Estimates, from a fitted model

For each compound: ML-estimated bulk modulus [GPa]; ML-estimated volume per atom [Å³]
N1 Sn1 W2 = 200 14.54
Al2 S5 Sn2 = 30 23.3
Cl2 O1 Ta1 = 41 20.3
Eu1 F6 K4 = 33 19.60
La2 S2 Y1 = 66 26.5
Cr23 Si6 = 160 11.72
In3 Li12 Si4 = 39 16.72
V$_{0.088}$Al$_{0.8}$Co$_{6.32}$W$_{0.792}$ = 210 11.56
Br1 Ge1 = 14 29.3
Te5 Zn8 = 44 25.5
As2 Ca1 Hg2 = 54 24.0
B1 Co3 Mn1 = 200 10.10
Cs1 F3 Zn1 = 43 17.15
Fe12 Nd2 S7 = 120 14.42
GeFe4As12 = 120 16.55
trigonal As2 Gd1 K2 O8 Rb1 (space group P-3m1, no. 164) = 48 16.66